Estimates, from a fitted model

ML-estimated band gap [eV]:
Al0.1Ga0.9P, 2.28
SeO7Cl2, 4.67
Sb8I1.7Cl0.3O11, 2.62
RbCaI3, 4.98
ScAl(CuTe2)2, 1.30
CuTl2P2S6, 1.90
VLiSe2S7, 1.42
Cs2Na0.94Li0.06VO4, 3.89
CdBaGeSe4, 2.55
AlMgCa2Sb3, 0.83
BaRbF3 (space group No. 221), 9.86
CuBSe2 (space group I-42d), 3.00
NaB0.96Dy0.04C4O8, 3.87
FeMg4Ca3SN5, 1.91
PdPrRbO3, 1.58
Y0.98Ho0.02I3, 3.60